# ML estimates for known or invented materials (not first-principles results)

ML-r²SCAN+U and HSE06 predicts that Ba2TiMoO6 [I4/mmm] has a reflectivity below the band gap of 0.17.
ML-r2SCAN predicts that IrPS<sub>3</sub> [Pnma] has a universal anisotropy of 2.5.
ML-r²SCAN+rVV10 gives LiSrN [P4<sub>2</sub>/mmc] an energy difference between the first and second conduction bands of 1.4 eV.
ML-r2SCAN gives Ti8Hf [C2/m] a net magnetization of 0.00 Bohr magnetons per atom.
ML-r2SCAN predicts that Ba<sub>3</sub>Sr<sub>3</sub>Zr<sub>4</sub>Ag<sub>4</sub> [C2/m] has an intensity reflection coefficient at 450 nm of 51 %.
ML-r2SCAN gives In<sub>2</sub>Pb [P-3m1] a real part of the relative permittivity at 633 nm of -33.
ML-r²SCAN+rVV10 predicts that Be<sub>2</sub>AlSbTe<sub>2</sub> [Cmc2<sub>1</sub>] has a Debye temp. (from avg. phonon frequency) of 481 K.
ML-r²SCAN+rVV10 predicts that Ca<sub>2</sub>TiVO<sub>6</sub> [I4mm] has a net magnetization of 0.00 Bohr magnetons per atom.
ML-r2SCAN gives Pd<sub>3</sub>Mn<sub>2</sub>Al<sub>3</sub> [Immm] a product of resistivity and electron mean free path along the least favourable axis of 25 ×10⁻¹⁶ Ω m².
ML-r2SCAN gives La6ZnNi2 [Amm2] an elastic modulus (E) of 32 GPa.
ML-r²SCAN+rVV10 predicts that Ca9H8MnO8 [P-1] has a maximum local spin magnetic moment μ<sub>spin</sub> within a sphere of 4.0 μB.
ML-r2SCAN gives Ge4ZrPd [P4/mmm] an average interband dielectric loss factor ε″ over the 800–2500 nm band of 54.
ML-r²SCAN+rVV10 and r²SCAN gives MgCaSn<sub>2</sub>P<sub>4</sub> [I-4] a highest electromechanical coupling constant K² (thickness mode) of 3.4 %.
ML-r²SCAN shifted to the HSE06 gap gives Rb3ScAs2O6 [P-3m1] a direct-transition absorption onset at α = 1 × 10⁴ cm⁻¹ of 4.8 eV.
ML-r²SCAN+U predicts that Ni5SiS4(RhS3)2 [P-1] has a D<sub>calc</sub> of 4.9 g cm⁻³.
ML-r²SCAN+rVV10 predicts that SiP<sub>2</sub>O<sub>6</sub> [R3] has a ν of 0.18.
ML-r2SCAN predicts that Cr6NbS8 [R-3] has an electronic DOS g(E<sub>F</sub>) of 0.22 per eV per atom.
ML-r2SCAN predicts that a neutral Fe vacancy in FePd2Rh [P4/mmm] has a change in total supercell magnetisation on introducing a vacancy of -3.54 μB.
ML-r2SCAN predicts that Zr<sub>2</sub>AgCa<sub>3</sub> [Cm] has a largest intraband plasma frequency of 2.5 eV.
ML-HSE06 predicts that Sr<sub>15</sub>Ti<sub>16</sub>O<sub>45</sub>(TeO<sub>3</sub>) [P1] has a D<sub>calc</sub> of 5.1 g cm⁻³.
ML-r²SCAN+U+rVV10 predicts that Fe<sub>2</sub>TcCl<sub>8</sub> [C2/m] has a highest LO phonon frequency at Γ of 382 1/cm.
ML-r2SCAN gives La<sub>2</sub>CoPd [Amm2] a bulk modulus B of 55 GPa.
ML-r2SCAN gives La2Au4Ga3Sn [P-4m2] an Im ε<sub>inter</sub> at ħω = 3 eV of 10.
ML-r2SCAN predicts that HfZn11SiRh4 [Amm2] has a largest intraband plasma frequency of 4.5 eV.
ML-r2SCAN gives PuHfScZn6 [R3m] a plasmonic FOM (−Re ε/Im ε) at 633 nm of 0.3.
ML-r²SCANh predicts that RaCd<sub>15</sub>Zn<sub>8</sub>O<sub>24</sub> [P1] has a predicted electronic band gap E<sub>g</sub> with SOC included of 1.3 eV.
ML-r2SCAN predicts that LaSc<sub>2</sub>Cu [Cmcm] has a stiffness matrix element C<sub>11</sub> of 80 GPa.
ML-r2SCAN predicts that Mg<sub>2</sub>Cd<sub>2</sub>As<sub>3</sub> [C2/m] has a ΔE(VB1–VB2) of 0.32 eV.
ML-r2SCAN predicts that Mg3Ni2Ga18 [Fd-3m] has a shear wave velocity of 2.1 km/s.
ML-r2SCAN predicts that NbW<sub>2</sub>Mo [Fm-3m] has a ħω_p (intraband, unscreened) of 7.3 eV.
ML-r2SCAN gives Sr<sub>3</sub>Rh<sub>4</sub>Cu<sub>2</sub> [C2/m] an rms Fermi velocity ⟨v_F²⟩^(1/2) of 3.1 ×10⁵ m/s.
ML-r2SCAN predicts that ScAuIn<sub>2</sub>Bi [I4mm] has a plasmonic FOM (−Re ε/Im ε) at 633 nm of 0.2.